Estimates from a network trained on simulations for real and hypothetical materials (not simulated directly)

Calculations on the H interstitial (Hᵢ) in tetragonal CsDyS₄ (P4/nbm) (in the growth limit that most favours this defect) with ML-r²SCAN+rVV10 with HSE06 band edges (remark: further charges may be stable) yield a formation energy with Fermi level at valence band top (charge -1) of 2.29 eV.
Calculations on Sn on Bi's site in Bi2CuSbO6 (P21/c) (in the growth that favours it most) with ML-r²SCAN with HSE06 band edges (remark: further charges may be stable) yield a formation energy with Fermi level at valence band top (charge -1) of 3.39 eV.
With ML-r²SCAN+rVV10 with HSE06 band edges, we obtain for Br incorporated on the S sublattice (Br_S) in monoclinic LaSbS₄ (Cm) (in the growth limit that most favours this defect) (remark: further charges may be stable) a formation energy with Fermi level at valence band top (charge -1) of 2.36 eV.
Calculations on Se incorporated on the Sb sublattice (Se_Sb) in tetragonal ordered AlSb₀.₅As₀.₅ (I4̄2d) (in the growth limit that most favours this defect) with ML-r²SCAN+rVV10 with HSE06 band edges (remark: further charges may be stable) yield a formation energy with Fermi level at valence band top (charge -1) of 3.31 eV.
Calculations on In incorporated on the Li sublattice (In_Li) in monoclinic Li₅YO₄ (P2/m) (in the growth limit that most favours this defect) with ML-r²SCAN with HSE06 band edges (remark: further charges may be stable) yield a formation energy with Fermi level at valence band top (charge -1) of 8.55 eV.
With ML-r²SCAN with HSE06 band edges, we obtain for As on O's site in BaZn(BO3)F (P-6) (in the growth that favours it most) (remark: further charges may be stable) a formation energy with Fermi level at valence band top (charge -1) of 6.55 eV.
With ML-r²SCAN+rVV10 with HSE06 band edges, we obtain for the H interstitial (Hᵢ) in monoclinic Ga₂TeS₂ (Cc) (in the growth limit that most favours this defect) (remark: further charges may be stable) a formation energy with Fermi level at valence band top (charge -1) of 3.22 eV.
With ML-r²SCAN+rVV10 with HSE06 band edges, we obtain for Bi incorporated on the Se sublattice (Bi_Se) in tetragonal AgCuCdGeSe₄ (I4̄) (in the growth limit that most favours this defect) (remark: further charges may be stable) a formation energy with Fermi level at valence band top (charge -1) of 2.39 eV.
With ML-r²SCAN with HSE06 band edges, we obtain for Ru incorporated on the O sublattice (Ru_O) in tetragonal TiGeO₄ (I4₁/a) (in the growth limit that most favours this defect) (remark: further charges may be stable) a formation energy with Fermi level at valence band top (charge -1) of 7.53 eV.
Calculations on W incorporated on the Ta sublattice (W_Ta) in cubic BaTaF₇ (Pa3̄) (in the growth limit that most favours this defect) with ML-r²SCAN with HSE06 band edges (remark: further charges may be stable) yield a formation energy with Fermi level at valence band top (charge -1) of 6.35 eV.
Calculations on an Ag-site vacancy (V_Ag) in tetragonal LaAgTe₂ (P4̄2₁m) (in the growth limit that most favours this defect) with ML-r²SCAN+rVV10 with HSE06 band edges (remark: further charges may be stable) yield a formation energy with Fermi level at valence band top (charge -1) of 0.79 eV.
With ML-r²SCAN with HSE06 band edges, we obtain for F incorporated on the O sublattice (F_O) in monoclinic TaReO₆ (P2₁/m) (in the growth limit that most favours this defect) (remark: further charges may be stable) a formation energy with Fermi level at valence band top (charge -1) of 4.15 eV.